Surrogate-model predictions for real and hypothetical materials:

Within ML-r2SCAN+rVV10, a-La₃₅P₁₂Se₅₃ (remark: a learned potential made the glass) is found to have a density ρ of 5.55 g/cm3. the In₀.₄₃₇₅Ga₀.₅₆₂₅As₀.₈₁₂₅P₀.₁₈₇₅/In₀.₀₆₂₅Al₀.₁₈₇₅Ga₀.₇₅P heterojunction, coherently strained to (001)-oriented In₀.₆₂₅Ga₀.₃₇₅P was studied in ML-HSE06 + spin-orbit coupling (remark: this method failed a lab check), where its valence band offset (In₀.₄₃₇₅Ga₀.₅₆₂₅As₀.₈₁₂₅P₀.₁₈₇₅ relative to In₀.₀₆₂₅Al₀.₁₈₇₅Ga₀.₇₅P) equals 0.35 eV. the hexagonal Mg(10-10)/cubic ZnGa₂O₄(100) contact was studied in ML-r2SCAN+rVV10 with HSE06 band edges (remark: this method failed a lab check), where its φ_Bn equals 0.24 eV. Ni₃AlSi₂ [P-3m1] was studied in ML-DFT-r2SCAN, where its unscreened plasma frequency equals 6.06 eV. Within ML-r2SCAN+rVV10, a-As₁₈Te₆₆Se₁₆ (remark: a learned potential made the glass) is found to have a Young modulus of 18.2 GPa. amorphous As30Sb9Se20S41 was studied in ML-r2SCAN+D3 (remark: a learned potential made the glass), where its per-atom formation energy equals -0.06 eV per atom. Within ML-HSE06 + spin-orbit coupling, the Al₀.₉₃₇₅In₀.₀₆₂₅Sb/Ga₀.₁₈₇₅Al₀.₈₁₂₅P heterojunction, coherently strained to (001)-oriented GaAs (remark: this method failed a lab check) is found to have a conduction band offset (Al₀.₈₁₂₅Ga₀.₁₈₇₅P relative to In₀.₀₆₂₅Al₀.₉₃₇₅Sb) of -0.09 eV. Within ML-DFT-HSE06, Al incorporated on the Mg sublattice (Al_Mg) in MgCdTe₂ [Pmn2₁] (remark: further charges may be stable) is found to have an acceptor ionization energy (0/−1) of 2.32 eV. the tetragonal ThOS(001)/cubic TaN(100) interface was studied in ML-r2SCAN+rVV10 (remark: this method failed a lab check), where its work of separation equals 1.24 J/m². BaV2F12 [Fd-3] was studied in ML-DFT-r2SCAN, where its high-frequency dielectric constant ε_∞ equals 2.42. HfPt₂Cu [Pmmn] was studied in ML-DFT-r2SCAN, where its estimated band gap equals 0.00 eV. Within ML-r2SCAN with HSE06 band edges, a Hg-on-Ag antisite (Hg_Ag) in YIn₂Ag₃Hg₆S₁₂ [C2] (remark: further charges may be stable) is found to have a (+1/0) charge transition level above the VBM of 1.31 eV. Within ML-r2SCAN with HSE06 band edges, N incorporated on the Se sublattice (N_Se) in ZnRh₂Se₄ [Fd-3m] (remark: further charges may be stable) is found to have an acceptor ionization energy (0/−1) of 0.55 eV. TiZn₆Pd₅Pt₄ [I4mm] was studied in ML-DFT-r2SCAN, where its shear elastic modulus equals 63 GPa. Within ML-r2SCAN with hybrid band edges, the GaN–a-Ti₀.₈Ta₀.₂O₂.₁ interface (remark: a learned potential made the glass; this method failed a lab check) is found to have a conduction band offset (CBO, barrier for electrons) of 0.73 eV. the orthorhombic YSi(001)/cubic CoSi₂(110) interface was studied in ML-r2SCAN+rVV10 (remark: this method failed a lab check), where its work of separation equals 2.61 J/m². Within ML-DFT-r2SCAN, a neutral Mg vacancy in Y2MgGe2 [P4/mbm] (Mg-rich) is found to have a formation energy of 1.75 eV. MoNiSi [P-62m] was studied in ML-DFT-r2SCAN, where its bulk resistivity at room temperature equals 89 μΩ-cm. the PtGa₂–Si(110) interface was studied in ML-r2SCAN with HSE06 band edges (remark: this method failed a lab check), where its φ_Bn equals 0.71 eV. amorphous Ge39Ga23Te38 was studied in ML-r2SCAN+D3 (remark: a learned potential made the glass), where its per-atom formation energy equals -0.10 eV per atom. Ca2Pt2Al3 [C2/m] was studied in ML-DFT-HSE06, where its estimated band gap equals 0.00 eV. Within ML-DFT-r2SCAN, Zr₂NiSnC₃ [R-3m] is found to have a bulk modulus of 172 GPa. Within ML-DFT-r2SCAN, Be in Cu at 900 K is found to have an intergranular segregation free energy of -0.39 eV. The (110) surface of Sc₂SeS [P4/mmm] was studied in ML-DFT-r2SCAN, where its work function Φ equals 2.74 eV.